Machine-learning estimates for materials that may not exist

With ML-DFT-r2SCAN, we obtain for LiCaAl6Zn (space group Cc) a formation enthalpy of -0.16 eV/atom.
With ML-DFT-r2SCAN, we obtain for K5Hf4Zr6Bi5O30 (space group C2/m) a formation enthalpy of -2.85 eV/atom.